{"formula": "cubic Li₃Si(211)", "sg": "Fm-3m", "xc": "ML-DFT (r2SCAN)", "work function [eV]": 3.07}
{"formula": "monoclinic Rb₃GdSc₂O₆", "sg": "C2/m", "xc": "ML-G0W0 with spin-orbit coupling", "predicted band gap [eV]": 5.51}
{"formula": "amorphous Y₃₇Te₃₆S₂₄Se₃", "xc": "ML-r2SCAN+rVV10", "remark": "a learned potential made the glass", "density [g/cm³]": 5.10}
{"formula": "interface between gold(111) and Ti-terminated Ti₂GaC(0001)", "xc": "ML-r2SCAN+rVV10", "remark": "this method failed a lab check", "work of separation [J/m²]": 4.33}